Estimated by a model fitted to DFT

| Crystal | Functional | Remark | Result |
|---|---|---|---|
| rock-salt CdO(100) deposited on orthorhombic BaCO₃(100) | ML-predicted r²SCAN+rVV10 | - | separation work 0.58 J/m² |
| orthorhombic InGaN₂(100) [wurtzite (11-20)] deposited on tetragonal BaTiO₃(100) | ML-predicted r²SCAN+rVV10 | - | separation work 2.62 J/m² |
| spinel MgSc₂S₄(110) deposited on cubic LiCl(100) | ML-predicted r²SCAN+rVV10 | - | separation work 0.34 J/m² |
| β-WP₂(010) deposited on fcc Pd(110) | ML-predicted r²SCAN+rVV10 | - | separation work 3.38 J/m² |
| Cu(001) on Al-ended Ti2AlC(0001) (211 MAX structure) | ML-predicted r²SCAN+rVV10 | this method has passed no lab check, and failed one on pairs that react | ideal work of separation (W_sep) 3.36 J/m² |
| cubic CdS(110) deposited on PbFCl-type LaSF(001) | ML-predicted r²SCAN+rVV10 | - | separation work 0.71 J/m² |
| tetragonal Na₂HgO₂(001) deposited on tetragonal ZnF₂(101) | ML-predicted r²SCAN+rVV10 | - | separation work 0.4 J/m² |
| tetragonal Ta₂Ni(110) deposited on tetragonal Li₂CN₂(101) | ML-predicted r²SCAN+rVV10 | this method failed a lab check: work of separation | separation work 1.3 J/m² |
| trigonal Co₂AlSi₂(112̄0) deposited on cubic LaSb(100) | ML-predicted r²SCAN+rVV10 | - | separation work 1.86 J/m² |
| P21/m PbTi3O7(100) on R-3m Ba2NF(0001) | ML-predicted r²SCAN+rVV10 | - | separation work 0.86 J/m² |
| fcc Pb(100) deposited on hexagonal NbSe₂(0001) | ML-predicted r²SCAN+rVV10 | - | separation work 0.71 J/m² |
| F-43m TiNiSn(110) on I41/a SrWO4(001) | ML-predicted r²SCAN+rVV10 | - | separation work 0.86 J/m² |
| hexagonal Mg(101̄1) deposited on rhombohedral RbTmO₂(101̄4) | ML-predicted r²SCAN+rVV10 | this method failed a lab check: work of separation | separation work 0.82 J/m² |
| orthorhombic CaBr₂(100) deposited on monoclinic Y₂SiO₅(101̄) | ML-predicted r²SCAN+rVV10 | - | separation work 0.79 J/m² |
| P6/mmm ThNi2(0001) on P4/mmm MnPd(110) | ML-predicted r²SCAN+rVV10 | - | separation work 3.85 J/m² |
| P-3m1 Sc2C(0001) on Pnma SrHfO3(010) | ML-predicted r²SCAN+rVV10 | this method failed a lab check: work of separation | separation work 1.68 J/m² |
| orthorhombic Cr₃C₂(001) deposited on tetragonal W₂B(001) | ML-predicted r²SCAN+rVV10 | - | separation work 6.48 J/m² |
| orthorhombic perovskite NaMgF₃(001) deposited on tetragonal MgH₂(100) | ML-predicted r²SCAN+rVV10 | - | separation work 1.26 J/m² |
| orthorhombic NiGe(011) deposited on tetragonal FePt(001) | ML-predicted r²SCAN+rVV10 | - | separation work 3.05 J/m² |
| orthorhombic LaFeO₃(100) deposited on cubic ScF₃(110) | ML-predicted r²SCAN+rVV10 | - | separation work 1.77 J/m² |
| orthorhombic ZrPtGe(001) deposited on cubic ScPd₃(100) | ML-predicted r²SCAN+rVV10 | - | separation work 3.36 J/m² |
| bcc Cs(111) deposited on face-centered cubic Ag(110) | ML-predicted r²SCAN+rVV10 | - | separation work 0.85 J/m² |
| P6/mmm YCu5(11-21) on Pmmn RuB2(001) | ML-predicted r²SCAN+rVV10 | - | separation work 4 J/m² |
| Pnnm CuSe2(010) on P21/m ZrS3(001) | ML-predicted r²SCAN+rVV10 | this method failed a lab check: work of separation | separation work 0.31 J/m² |